Surrogate-model predictions for materials that may not exist (not first-principles results):

Na2Sb2S6 [No. 11] | ML-HSE | electronic permittivity: 6.32
TaNbWMo [No. 99] | ML-r²SCAN | plasma frequency: 7.58 eV